Task: estimate the ML-r2SCAN meta-GGA result for Zn4Ag3 (I4/mmm, no. 139).
Answer: longitudinal wave velocity 3.86 km s⁻¹

Q: What does ML-r2SCAN meta-GGA give for Mg3In2Ga4Sn (P3m1, no. 156)?
A: The longitudinal wave velocity is 3.55 km s⁻¹.

Task: estimate the ML-r2SCAN meta-GGA result for HgCdS2 (P-4m2, no. 115).
Answer: longitudinal wave velocity 3.64 km s⁻¹

Q: What does ML-r²SCAN+rVV10 give for La6Y3Mn2S (C2/m, no. 12)?
A: The longitudinal wave velocity is 3.37 km s⁻¹.

Task: estimate the ML-r2SCAN meta-GGA result for Fr2Si4O9 (P6_3/m, no. 176).
Answer: longitudinal wave velocity 5.87 km s⁻¹

Task: estimate the ML-r2SCAN meta-GGA result for LaBi12Sc11O36 (P1, no. 1).
Answer: longitudinal wave velocity 4.64 km s⁻¹

Q: What does ML-r²SCAN+rVV10 give for Ge8Se7Te (P-1, no. 2)?
A: The longitudinal wave velocity is 3.12 km s⁻¹.

Task: estimate the ML-r2SCAN meta-GGA result for Ag5O (I4/m, no. 87).
Answer: longitudinal wave velocity 3.77 km s⁻¹

Task: estimate the ML-r2SCAN meta-GGA result for La3PbNi2 (P4/mmm).
Answer: longitudinal wave velocity 3.16 km s⁻¹

Q: What does ML-r²SCAN+rVV10 give for Sr4SnP4 (P4_2/nmc, no. 137)?
A: The longitudinal wave velocity is 4.70 km s⁻¹.

Task: estimate the ML-r2SCAN meta-GGA result for La4GeOSe6 (P6_3mc, no. 186).
Answer: longitudinal wave velocity 3.96 km s⁻¹

Task: estimate the ML-r2SCAN meta-GGA result for Al4Rh2Au (P4/mmm).
Answer: longitudinal wave velocity 5.33 km s⁻¹